# Properties predicted by machine learning for materials that may not exist (not calculations)

formula  space group  functional  interband contribution to ε2 at 1.5 eV
cubic Ca7Cu3Si8V42Y2  Pm-3  ML-DFT-r2SCAN  32.4